Estimates for ideal, clean interfaces

orthorhombic Cu2GeTe3 (010) deposited on cubic Rb2PtCl6 (100)
functional: estimated r2SCAN+rVV10
remark: this method failed a lab check: work of separation
work of separation W_sep: 0.17 J/m2

cubic ScAs (100) deposited on tetragonal Ti5Se4 (100)
functional: estimated r2SCAN+rVV10
work of separation W_sep: 0.43 J/m2

orthorhombic NbB (111) deposited on tetragonal Sn (110)
functional: estimated r2SCAN+rVV10
work of separation W_sep: 2.4 J/m2

MAX-phase V2GaC (0001) deposited on cubic YH2 (111)
functional: estimated r2SCAN+rVV10
work of separation W_sep: 2.62 J/m2

orthorhombic W2C (101) deposited on rhombohedral NiS (11-20)
functional: estimated r2SCAN+rVV10
work of separation W_sep: 3.11 J/m2

hexagonal Mg (0001) deposited on foordite SnNb2O6 (100)
functional: estimated r2SCAN+rVV10
remark: this method failed a lab check: work of separation
work of separation W_sep: 0.86 J/m2

tetragonal Ti2N (111) deposited on fcc Ag (110)
functional: estimated r2SCAN+rVV10
work of separation W_sep: 2.55 J/m2

AlB2-type YSi2 (10-11) deposited on hexagonal Ti2AlC (0001)
functional: estimated r2SCAN+rVV10
work of separation W_sep: 3.55 J/m2

tetragonal HfO2 (001) deposited on trigonal MgI2 (0001)
functional: estimated r2SCAN+rVV10
work of separation W_sep: 0.25 J/m2

P6/mmm CoSn(10-10) on F-43m GaSb(111)A
functional: estimated r2SCAN+rVV10
remark: this method failed a lab check: work of separation
work of separation W_sep: 1.37 J/m2

tetragonal CuAu (001) deposited on cubic CsPbCl3 (100)
functional: estimated r2SCAN+rVV10
remark: this method failed a lab check: work of separation
work of separation W_sep: 0.84 J/m2

Pm-3m TiTc(110) on P42/mnm TiO2(100)
functional: estimated r2SCAN+rVV10
remark: this method failed a lab check: work of separation
work of separation W_sep: 2.13 J/m2